NpIn$_2$VBr$_8$ [Cm] by ML-hybrid DFT (HSE06) => estimated energy gap 2.1 eV
YBaTlSi$_3$S$_9$ [P-1] by ML-hybrid DFT (HSE06) => estimated energy gap 3.6 eV